These calculated values have been blurred a little, so none is exact.

Density functional theory with approximate r²SCAN+rVV10 with HSE06 band edges puts the conduction band step from WS2 to ZrNBr for ZrNBr on WS2 at -0.46 eV.
Within the approximate HSE06 + spin-orbit coupling approximation, the bulk-to-site segregation energy for the arsenic dopant replacing silicon at site 1 of atomic plane 2 (coordinated by 4 Si) at the interface between silicon and amorphous Pt0.50Si0.50, sample 4 takes the value -1.05 eV.
We report the approximate r2SCAN meta-GGA valence band step from Si0.25Ge0.75 to Ge for the interface of Ge on Si0.25Ge0.75(001) (remark: the alloy is an ordered stand-in) as 0.03 eV.
For O_i in baddeleyite (ZrO2), we find the approximate r2SCAN meta-GGA (0/2−) level relative to the valence band maximum to be about 2.15 eV.
The approximate r2SCAN meta-GGA value of the migration barrier in the (0 0 1) plane for diffusion of interstitial nitrogen in Co (No. 194, hcp) is 1.1 eV.
In the case of the Si_In-C_O associate in bixbyite In2O3 (remark: C_O–Si_In(+5) has rearranged away from the named sites; C_O–Si_In(+5) may not be converged), the metastable (6+/5+) level's depth below the conduction band minimum from approximate HSE06 hybrid DFT is 2.34 eV.
Next is Pbcm PbO(100) on R-3m CdCN2(01-12), where approximate r²SCAN+rVV10 with HSE06 band edges puts the valence band step from CdCN2 to PbO at 0.41 eV.
